Estimated by a model fitted to DFT

Q: What does ML-r2SCAN+rVV10 give for orthorhombic K2SO4(100) deposited on 1:2 ordered perovskite Ba3MgNb2O9(0001)?
A: The ideal work of separation is 1 J/m².

Q: What does ML-r2SCAN+rVV10 give for hexagonal BaNiO3(10-10) deposited on monoclinic Nb2O5(100)?
A: The ideal work of separation is 0.9 J/m².

Q: What does ML-r2SCAN+rVV10 give for monoclinic MoO2(010) deposited on tetragonal BaTiO3(100) (remark: this method failed a lab check: work of separation)?
A: The ideal work of separation is 1.4 J/m².

Task: estimate the ML-r2SCAN+rVV10 result for hexagonal AlN(10-10) deposited on columbite-type CaNb2O6(100).
Answer: ideal work of separation 1.1 J/m²

Q: What does ML-r2SCAN+rVV10 give for trigonal PtSe2(0001) deposited on tetragonal Fe2B(211)?
A: The ideal work of separation is 1.4 J/m².

Task: estimate the ML-r2SCAN+rVV10 result for orthorhombic IrGe(011) deposited on trigonal Ta2C(0001).
Answer: ideal work of separation 4.3 J/m²

Q: What does ML-r2SCAN+rVV10 give for monoclinic MoO2(100) deposited on orthorhombic Si2N2O(100) (remark: this method failed a lab check: work of separation)?
A: The ideal work of separation is 3.3 J/m².

Task: estimate the ML-r2SCAN+rVV10 result for P6/mmm YGa2(10-11) on Fm-3m Ag(111).
Answer: ideal work of separation 1.9 J/m²

Task: estimate the ML-r2SCAN+rVV10 result for TiO2(112) (I41/amd) deposited on cubic antiperovskite K3OI(110).
Answer: ideal work of separation 0.4 J/m²

Q: What does ML-r2SCAN+rVV10 give for orthorhombic Bi2SiO5(110) deposited on cubic SnTe(110)?
A: The ideal work of separation is 0.6 J/m².

Q: What does ML-r2SCAN+rVV10 give for rhombohedral GeTe(11-20) deposited on hexagonal BaAgP(10-12)?
A: The ideal work of separation is 1.1 J/m².

Task: estimate the ML-r2SCAN+rVV10 result for monoclinic TiO(001) deposited on trigonal Sm2O2S(01-11) (remark: this method failed a lab check: work of separation).
Answer: ideal work of separation 2.2 J/m²